# Neural-network predictions (not first-principles results)

## CdS(110) (F-43m) on ZrRh3(110) (Pm-3m)
ML-r²SCAN+rVV10 results
remark: this method failed a lab check
work of separation: 2.68 J/m²